Learned estimates of DFT results for materials that may not exist (not calculations)

| Crystal | Symmetry | Functional | Result |
|---|---|---|---|
| Zr3InC | Pm-3m | ML-DFT-r2SCAN | plasma frequency ω_p 3.43 eV |
| Pd₂Pt₉Ru | P4/mmm | ML-DFT-r2SCAN | plasma frequency ω_p 5.10 eV |
| AlRu₃Y₂ | P6₃/mmc | ML-DFT-r2SCAN | plasma frequency ω_p 3.33 eV |
| FeInMg₂Pt₃ | Amm2 | ML-r2SCAN+rVV10 | plasma frequency ω_p 4.11 eV |
| H₃Hf₂Sb₂ | C2/m | ML-r2SCAN+rVV10 | plasma frequency ω_p 3.35 eV |
| TaCu8MoIr | P2 | ML-DFT-r2SCAN | plasma frequency ω_p 3.14 eV |
| AuInRh₄ | C2/m | ML-DFT-r2SCAN | plasma frequency ω_p 4.06 eV |
| Ba₃GaLa₃Sn₂ | C2/m | ML-r2SCAN+rVV10 | plasma frequency ω_p 1.37 eV |
| B₂TiV | Amm2 | ML-DFT-r2SCAN | plasma frequency ω_p 4.36 eV |
| GaLiPd₂ | P6₃/mmc | ML-DFT-r2SCAN | plasma frequency ω_p 6.59 eV |
| H₈Nb₃Re₃TcV | P1 | ML-r2SCAN, from the Fermi surface | mean plasma energy ħω_p 3.66 eV |
| Nd2Be4Ru4C9 | Pc | ML-r2SCAN, from the Fermi surface | mean plasma energy ħω_p 1.98 eV |
| Mg15Mn2Zn3Ag9Pd | Amm2 | ML-DFT-r2SCAN | plasma frequency ω_p 5.18 eV |
| BGe₂Mg₃Rh₃ | P6̄2m | ML-DFT-r2SCAN | plasma frequency ω_p 3.94 eV |
| Cu₄Mg₅Zn | P4/mmm | ML-DFT-r2SCAN | plasma frequency ω_p 7.76 eV |
| HfO₁₂Y₆ | R3̄ | ML-DFT-r2SCAN | plasma frequency ω_p 0.84 eV |
| AsGaHo₂Sb | P2₁/m | ML-r2SCAN+rVV10 | plasma frequency ω_p 3.11 eV |
| AlBiCa₄ | P4/mmm | ML-DFT-r2SCAN | plasma frequency ω_p 1.70 eV |
| La2Ru3B5 | Pbam | ML-DFT-r2SCAN | plasma frequency ω_p 2.00 eV |
| MgY₅ | Cmmm | ML-DFT-r2SCAN | plasma frequency ω_p 2.12 eV |
| Mg16Al6Co3Ag3Pd12 | P1 | ML-DFT-r2SCAN | plasma frequency ω_p 3.96 eV |
| Al₂Ge₃Sr₃ | Cmcm | ML-DFT-r2SCAN | plasma frequency ω_p 1.38 eV |
| AuZn₂Zr₂ | I4mm | ML-DFT-r2SCAN | plasma frequency ω_p 3.59 eV |
| CoFe₄Ir₇ | Pmna | ML-DFT-r2SCAN | plasma frequency ω_p 3.16 eV |